At the ML-r2SCAN with HSE06 band edges level, WB on O-terminated diamond(001) (remark: this method failed a lab check) shows an E_c − E_F at the interface of 3.5 eV. At the ML-r2SCAN with HSE06 band edges level, a VPd3/β-Ga2O3(010) Schottky junction (remark: this method failed a lab check) shows an E_c − E_F at the interface of 0.5 eV. According to ML-r2SCAN with HSE06 band edges, a Ta2Co/InP(100) Schottky junction (remark: this method failed a lab check) has an E_c − E_F at the interface of 0.4 eV. According to ML-r2SCAN with HSE06 band edges, a TiGa3/ZnO(10-10) Schottky junction (remark: this method failed a lab check) has an E_c − E_F at the interface of -0.3 eV. At the ML-r2SCAN with HSE06 band edges level, ScGa3 on β-Ga2O3(-201) (remark: this method failed a lab check) shows an E_c − E_F at the interface of -0.2 eV. At the ML-r2SCAN with HSE06 band edges level, a Lu3Si5/c-BN(001) Schottky junction (remark: this method failed a lab check) shows an E_c − E_F at the interface of 3.3 eV. At the ML-r2SCAN with HSE06 band edges level, a Zr2Ag/GaN(000-1) Schottky junction (remark: this method failed a lab check) shows an E_c − E_F at the interface of 0.3 eV. According to ML-r2SCAN with HSE06 band edges, a HfSi/GaN(000-1) Schottky junction (remark: this method failed a lab check) has an E_c − E_F at the interface of 0.5 eV. At the ML-r2SCAN with HSE06 band edges level, Y2C on Si(111) (remark: this method failed a lab check) shows an E_c − E_F at the interface of 0.3 eV. At the ML-r2SCAN with HSE06 band edges level, an ErSi/diamond(100) Schottky junction (remark: this method failed a lab check; 4f levels left out) shows an E_c − E_F at the interface of 4.3 eV. According to ML-r2SCAN with HSE06 band edges, a VIr3/Si(100) Schottky junction, with segregated Sn (remark: this method failed a lab check) has an E_c − E_F at the interface of 0.6 eV. At the ML-r2SCAN with HSE06 band edges level, a RhSn/ZnO(0001) Schottky junction (remark: this method failed a lab check) shows an E_c − E_F at the interface of -0.2 eV. At the ML-r2SCAN with HSE06 band edges level, a TiPt8/ZnTe(110) Schottky junction (remark: this method failed a lab check) shows an E_c − E_F at the interface of 1.1 eV. According to ML-r2SCAN with HSE06 band edges, a Pd3Sn/α-Ga2O3(11-20) Schottky junction (remark: this method failed a lab check) has an E_c − E_F at the interface of 1.1 eV. At the ML-r2SCAN with HSE06 band edges level, RuO2 on diamond(001) (remark: this method failed a lab check) shows an E_c − E_F at the interface of 3.9 eV. According to ML-r2SCAN with HSE06 band edges, V2Ga5 on Si(110) (remark: this method failed a lab check) has an E_c − E_F at the interface of 0.5 eV. According to ML-r2SCAN with HSE06 band edges, a NbO/Si(111) Schottky junction, with segregated As (remark: this method failed a lab check) has an E_c − E_F at the interface of 0.3 eV. At the ML-r2SCAN with HSE06 band edges level, a La/ZnO(10-10) Schottky junction (remark: this method failed a lab check) shows an E_c − E_F at the interface of -0.2 eV. According to ML-r2SCAN with HSE06 band edges, a RhSn2/Si(111) Schottky junction (remark: this method failed a lab check) has an E_c − E_F at the interface of 0.7 eV. At the ML-r2SCAN with HSE06 band edges level, Ni2Ge on 6H-SiC(0001) (remark: this method failed a lab check) shows an E_c − E_F at the interface of 1.1 eV. At the ML-r2SCAN with HSE06 band edges level, a NbAl3/diamond(111) Schottky junction (remark: this method failed a lab check) shows an E_c − E_F at the interface of 4.4 eV. At the ML-r2SCAN with HSE06 band edges level, a TaNi2/3C-SiC(100) Schottky junction (remark: this method failed a lab check) shows an E_c − E_F at the interface of 0.7 eV. At the ML-r2SCAN with HSE06 band edges level, a TiIr/Si(100) Schottky junction (remark: this method failed a lab check) shows an E_c − E_F at the interface of 0.4 eV. At the ML-r2SCAN with HSE06 band edges level, Zr2Rh on O-terminated diamond(001) (remark: this method failed a lab check) shows an E_c − E_F at the interface of 3.3 eV.